Surrogate-model predictions

film of hexagonal LaZn5 (0001) on cubic Cr (111) by ML-predicted r2SCAN+rVV10 => work of separation W_sep 3.22 J m-2